Neural-network predictions for real and hypothetical materials (not simulated directly):

ML-r²SCAN run on YPd14Sb [P4/mmm] finished: highest plasma frequency ω_p in any direction = 3.5 eV
ML-r²SCAN run on Fe5Cr [Cmmm] finished: highest plasma frequency ω_p in any direction = 4.7 eV
ML-r²SCAN run on La2Cu2Ga3 [C2/m] finished: highest plasma frequency ω_p in any direction = 4.0 eV
ML-r²SCAN run on Sr8Rh2P [C2/m] finished: highest plasma frequency ω_p in any direction = 2.2 eV
ML-r²SCAN run on Co3Ru [P63/mmc] finished: highest plasma frequency ω_p in any direction = 5.0 eV
ML-r²SCAN run on Pd3Au4Ge4 [Immm] finished: highest plasma frequency ω_p in any direction = 5.5 eV
ML-r²SCAN run on Ca3Mg2Ag [P4/mmm] finished: highest plasma frequency ω_p in any direction = 5.4 eV
ML-r²SCAN run on V2Al3 [P4/m] finished: highest plasma frequency ω_p in any direction = 3.4 eV